Q: What does ML-r2SCAN+U and HSE06 give for monoclinic Li2MnP2O7 [No. 14]?
A: The static dielectric constant is 6.8.